Surrogate-model predictions

## hexagonal Mo<sub>2</sub>GaC(0001)/rhombohedral B<sub>6</sub>As(0001) junction
estimated r²SCAN+rVV10 results
remark: this method failed a lab check: work of separation
interfacial work of separation: 4.69 J/m^2

## tetragonal Hf<sub>5</sub>Te<sub>4</sub>(100)/orthorhombic NaAlF<sub>4</sub>(010) junction
estimated r²SCAN+rVV10 results
remark: this method failed a lab check: work of separation
interfacial work of separation: 0.19 J/m^2